{"formula": "Y-Pt-Zn compound YPtZn", "sg": "Pnma, No. 62", "case": "(100) slab", "xc": "ML-r2SCAN", "surface energy [J/m²]": 1.40}
{"formula": "P2SY3", "sg": "Immm, No. 71", "case": "(103) slab", "xc": "ML-r2SCAN", "surface energy [J/m²]": 0.80}
{"formula": "copper thorium nitride (CuTh6N4)", "sg": "Cmcm, No. 63", "case": "(112) slab", "xc": "ML-r2SCAN", "surface energy [J/m²]": 1.24}
{"formula": "MgHg2Te2S", "sg": "Cmc21", "case": "(110) surface", "xc": "ML-r²SCAN+rVV10", "surface energy [J/m²]": 0.29}
{"formula": "HfO6Rb2Se", "sg": "Fm-3m, No. 225", "case": "(211) slab", "xc": "ML-r²SCAN+rVV10", "surface energy [J/m²]": 0.95}
{"formula": "Ge2Hf6N5Y4", "sg": "C2/m, No. 12", "case": "(001) slab", "xc": "ML-r2SCAN", "surface energy [J/m²]": 1.38}
{"formula": "BiGa5Ge2", "sg": "C2/m, No. 12", "case": "(510) slab", "xc": "ML-r2SCAN", "surface energy [J/m²]": 0.47}
{"formula": "BaPd3Tl2", "sg": "P6mm", "case": "(0001) surface", "xc": "ML-r2SCAN", "surface energy [J/m²]": 0.83}